Approximate values from a learned model for real and hypothetical materials:

According to ML-r2SCAN+rVV10, a BaZrN2(001)/BaMoO4(001) stack (remark: this method failed a lab check) has an ideal work of separation of 0.68 J/m^2.
At the ML-r2SCAN with HSE06 band edges level, Sc5Pb3 on top of In2AsP(110) (remark: this method failed a lab check) shows a φ_Bn of -0.22 eV.
At the ML-DFT-HSE06 level, antisite N on the Si sublattice in orthorhombic CaN8OSi6 (#44) (remark: further charges may be stable) shows a (-/0) thermodynamic transition level above the valence band edge of 2.20 eV.
At the ML-DFT-r2SCAN level, rhombohedral AgEr2RbSSe3 (#160) shows an average lattice thermal conductivity κ_L at 300 K without isotope scattering (Boltzmann transport equation, r2SCAN) of 1.40 W m⁻¹ K⁻¹.